# Values estimated by a neural network for known or invented materials

ML-r2SCAN+rVV10 run on Y4C3 (I-43d) finished: mean lattice thermal conductivity with one isotope of each element at 300 K by the Boltzmann equation in r2SCAN = 4.2 W/(m K)
ML-DFT (r2SCAN) run on GeZr7O16 (Cmmm), temperature: 300 finished: mean lattice thermal conductivity with one isotope of each element at 300 K by the Boltzmann equation in r2SCAN = 6.4 W/(m K)
ML-r2SCAN+rVV10 run on Mg2CdPoS2 (P1), temperature: 300 finished: mean lattice thermal conductivity with one isotope of each element at 300 K by the Boltzmann equation in r2SCAN = 3.4 W/(m K)
ML-DFT (r2SCAN) run on K3GaV2O8 (P-3c1), at 300 K finished: isotopically pure lattice thermal conductivity = 1.32 W/(m K)
ML-r2SCAN+rVV10 run on C16H10ClCuN5O (P-1) finished: mean lattice thermal conductivity with one isotope of each element at 300 K by the Boltzmann equation in r2SCAN = 1.81 W/(m K)
ML-DFT (r2SCAN) run on lanthanum oxide (R-3c), for T = 300 K finished: isotopically pure lattice thermal conductivity = 5.7 W/(m K)
ML-DFT (r2SCAN) run on BeZn3S4 (Pmn2_1) finished: mean lattice thermal conductivity with one isotope of each element at 300 K by the Boltzmann equation in r2SCAN = 18.7 W/(m K)
ML-r2SCAN+rVV10 run on Sr3SbAs (Pmmn), for T = 300 K finished: isotopically pure lattice thermal conductivity = 1.05 W/(m K)
ML-r2SCAN+rVV10 run on WAu2S4 (P3m1), temperature: 300 finished: mean lattice thermal conductivity with one isotope of each element at 300 K by the Boltzmann equation in r2SCAN = 7.3 W/(m K)
ML-DFT (r2SCAN) run on Mg2ZnO3 (P2_1/m), for T = 300 K finished: isotopically pure lattice thermal conductivity = 11.3 W/(m K)
ML-DFT (r2SCAN) run on TiGeO4 (I-4m2), for T = 300 K finished: isotopically pure lattice thermal conductivity = 21.9 W/(m K)
ML-r2SCAN+rVV10 run on Mg4Ga6Hg3As24 (I-42d) finished: mean lattice thermal conductivity with one isotope of each element at 300 K by the Boltzmann equation in r2SCAN = 1.35 W/(m K)
ML-r2SCAN+rVV10 run on HgCd3S4 (Pmn2_1), temperature: 300 finished: mean lattice thermal conductivity with one isotope of each element at 300 K by the Boltzmann equation in r2SCAN = 1.71 W/(m K)
ML-DFT (r2SCAN) run on Ca2Cu3O4F2 (I4/mmm), for T = 300 K finished: isotopically pure lattice thermal conductivity = 4.7 W/(m K)
ML-DFT (r2SCAN) run on AgNbO4 (P21/c), at 300 K finished: isotopically pure lattice thermal conductivity = 5.2 W/(m K)
ML-DFT (r2SCAN) run on zincblende SnGe, temperature: 300 finished: mean lattice thermal conductivity with one isotope of each element at 300 K by the Boltzmann equation in r2SCAN = 43 W/(m K)
ML-DFT (r2SCAN) run on Na2GaBSe4 (I-4) finished: mean lattice thermal conductivity with one isotope of each element at 300 K by the Boltzmann equation in r2SCAN = 0.80 W/(m K)
ML-r2SCAN+rVV10 run on K2Sc2Cd2Br9Cl3 (Cm), for T = 300 K finished: isotopically pure lattice thermal conductivity = 0.43 W/(m K)
ML-DFT (r2SCAN) run on Li2Cu2O3 (Ama2), for T = 300 K finished: isotopically pure lattice thermal conductivity = 9.7 W/(m K)
ML-DFT (r2SCAN) run on AgZn2AlS4 (I-42m), for T = 300 K finished: isotopically pure lattice thermal conductivity = 4.4 W/(m K)
ML-DFT (r2SCAN) run on K4TlPb2BiO6 (P21), temperature: 300 finished: mean lattice thermal conductivity with one isotope of each element at 300 K by the Boltzmann equation in r2SCAN = 0.80 W/(m K)
ML-DFT (r2SCAN) run on GdIn2O4 (P42/m), temperature: 300 finished: mean lattice thermal conductivity with one isotope of each element at 300 K by the Boltzmann equation in r2SCAN = 5.5 W/(m K)
ML-DFT (r2SCAN) run on YAsO4 (P6222), at 300 K finished: isotopically pure lattice thermal conductivity = 4.4 W/(m K)
ML-r2SCAN+rVV10 run on MgZnCu2SiS5 (P-1), for T = 300 K finished: isotopically pure lattice thermal conductivity = 4.4 W/(m K)
ML-DFT (r2SCAN) run on MgSnAsP (Cc), at 300 K finished: isotopically pure lattice thermal conductivity = 14.1 W/(m K)
ML-r2SCAN+rVV10 run on Al2Te2Se (Cc), at 300 K finished: isotopically pure lattice thermal conductivity = 4.1 W/(m K)
ML-DFT (r2SCAN) run on In2B4O9 (P6_3/mcm), temperature: 300 finished: mean lattice thermal conductivity with one isotope of each element at 300 K by the Boltzmann equation in r2SCAN = 8.9 W/(m K)
ML-r2SCAN+rVV10 run on BeGaPSe (R3m) finished: mean lattice thermal conductivity with one isotope of each element at 300 K by the Boltzmann equation in r2SCAN = 65 W/(m K)
ML-r2SCAN+rVV10 run on LiLu2AgMg8S12 (Pna2_1), for T = 300 K finished: isotopically pure lattice thermal conductivity = 1.31 W/(m K)
ML-DFT (r2SCAN) run on Ti2Ta2O9 (P-1) finished: mean lattice thermal conductivity with one isotope of each element at 300 K by the Boltzmann equation in r2SCAN = 4.7 W/(m K)
ML-r2SCAN+rVV10 run on Ho3ErCd2Te8 (R-3m) finished: mean lattice thermal conductivity with one isotope of each element at 300 K by the Boltzmann equation in r2SCAN = 2.13 W/(m K)
ML-DFT (r2SCAN) run on SmBi3O6 (Ia-3), for T = 300 K finished: isotopically pure lattice thermal conductivity = 1.85 W/(m K)